1. PdIn/CdSe (0001) interface: ML-r²SCAN with HSE06 band edges (remark: this method failed a lab check) electron barrier -0.02 eV
2. VNi2Ga/CdZnTe2 (001) interface: ML-r²SCAN with HSE06 band edges (remark: this method failed a lab check) electron barrier 0.64 eV
3. PtSn2/Si (110) interface, with S segregated at the interface: ML-r²SCAN with HSE06 band edges (remark: this method failed a lab check) electron barrier 0.50 eV
4. MoPt2Si3 on CdSe(0001): ML-r²SCAN with HSE06 band edges (remark: this method failed a lab check) electron barrier -0.06 eV
5. Zr3In/β-Ga2O3 (100) interface: ML-r²SCAN with HSE06 band edges (remark: this method failed a lab check) electron barrier 0.07 eV
6. NiBi2/ZnO (0001) interface: ML-r²SCAN with HSE06 band edges (remark: this method failed a lab check) electron barrier -0.48 eV
7. Ta5B6/AlN (0001) interface: ML-r²SCAN with HSE06 band edges (remark: this method failed a lab check) electron barrier 2.76 eV
8. LaPd5 on ZnO(0001): ML-r²SCAN with HSE06 band edges (remark: this method failed a lab check) electron barrier -0.60 eV
9. FeB4/α-Ga2O3 (11-20) interface: ML-r²SCAN with HSE06 band edges (remark: this method failed a lab check) electron barrier 0.21 eV
10. NbN on Si(111): ML-r²SCAN with HSE06 band edges (remark: this method failed a lab check) electron barrier 0.52 eV
11. Zr2Si/AlN (000-1) interface: ML-r²SCAN with HSE06 band edges (remark: this method failed a lab check) electron barrier 1.96 eV
12. Zr3Au/F-terminated diamond (110) interface: ML-r²SCAN with HSE06 band edges (remark: this method failed a lab check) electron barrier 0.72 eV
13. Y2C on H-terminated diamond(110): ML-r²SCAN with HSE06 band edges (remark: this method failed a lab check) electron barrier 3.93 eV
14. Nb2AlC on InP(110): ML-r²SCAN with HSE06 band edges (remark: this method failed a lab check) electron barrier 0.13 eV
15. TaMoN/GaN (0001) interface: ML-r²SCAN with HSE06 band edges (remark: this method failed a lab check) electron barrier 0.63 eV
16. Ni3B on c-BN(001): ML-r²SCAN with HSE06 band edges (remark: this method failed a lab check) electron barrier 3.21 eV
17. Ni3Sn4/α-Ga2O3 (11-20) interface: ML-r²SCAN with HSE06 band edges (remark: this method failed a lab check) electron barrier 0.91 eV
18. AuCu3/CdSe (000-1) interface: ML-r²SCAN with HSE06 band edges (remark: this method failed a lab check) electron barrier 0.13 eV
19. ZrOs2/H-terminated diamond (001) interface: ML-r²SCAN with HSE06 band edges (remark: this method failed a lab check) electron barrier 3.75 eV
20. HfRh3 on GaN(000-1): ML-r²SCAN with HSE06 band edges (remark: this method failed a lab check) electron barrier 1.22 eV
21. Nb5Sb4 on SiGe(110): ML-r²SCAN with HSE06 band edges (remark: this method failed a lab check) electron barrier 0.66 eV
22. WIr/GaAs (001) interface: ML-r²SCAN with HSE06 band edges (remark: this method failed a lab check) electron barrier 0.67 eV
23. PtGa2 on O-terminated diamond(001): ML-r²SCAN with HSE06 band edges (remark: this method failed a lab check) electron barrier 3.59 eV
24. LaZn4 on InAlAs2(001): ML-r²SCAN with HSE06 band edges (remark: this method failed a lab check) electron barrier 0.26 eV